# Machine-learning estimates for materials that may not exist

Q: What does ML-DFT-r2SCAN give for CaMgPtSn in P3m1?
A: The interconnect figure of merit ρλ is 19.4 ×10⁻¹⁶ Ω m².

Q: What does ML-DFT-r2SCAN give for Li4Ti2TeSO12 in Pnnn (at 300 K)?
A: The phononic part of the thermal conductivity is 2.99 W/(m K).

Task: estimate the ML-DFT-HSE06 result for monoclinic AgCu3Ti2O6 in C2/m.
Answer: estimated minimum direct band gap 2.40 eV

Task: estimate the ML-r²SCAN with spin–orbit coupling result for rhombohedral Sc2Cr2GeN7 in R3c.
Answer: spin splitting of the conduction band 0.1 meV